CoV/amorphous HfSiO4 was studied in ML-r2SCAN (remark: a learned potential made the glass), where its unrelaxed work of separation equals 1.68 J/m².
The Zn–In antisite pair in tetragonal BaZnIn3 intermetallic [I4mm] (charge: 0) was studied in ML-r2SCAN, where its energy to exchange two nearby atoms equals 0.17 eV.
Within ML-HSE06, monoclinic Cs7K21SbTe8P3 [P21/m] is found to have an estimated band gap of 1.38 eV.
Within ML-r2SCAN and HSE06, monoclinic ZrSi2N4 [Cc] is found to have an electronic permittivity of 5.17.
Within ML-r2SCAN+rVV10, the (100) surface of RbGeBr3 [Pna21] is found to have an ionization potential of 5.67 eV.
Within ML-HSE06, cubic TaFePtAl intermetallic [F-43m] is found to have an estimated band gap of 0.41 eV.
Within ML-r2SCAN, tetragonal AgIrNbO6 (silver iridium niobium oxide) [P42nm] is found to have an energy of formation of -1.40 eV per atom.
monoclinic Rb2NaGdO4 (rubidium sodium gadolinium oxide) [P21/m] was studied in ML-HSE06, on the structure from r2SCAN+U, where its electronic permittivity equals 2.95.
Within ML-r2SCAN, cubic Mg3WON3 [Pm-3m] (remark: without LO-TO splitting) is found to have a top optical phonon of 647 cm⁻¹.
Within ML-r2SCAN+rVV10, Sm2Al2SeSF8 [P212121] is found to have a mean electron mass of 2.29 electron masses.
the Ge0.75Si0.25/Ge0.65625Si0.34375 heterojunction, (110) orientation, at the in-plane lattice constant of ZnSe was studied in ML-HSE06+SOC (remark: this method failed a lab check), where its electron barrier from the first layer into the second equals -0.02 eV.
Within ML-r2SCAN, the Fe–C antisite pair in orthorhombic LaTi9Fe2B3C6 [Cmcm] (charge: 0) is found to have an energy to exchange two nearby atoms of 2.71 eV.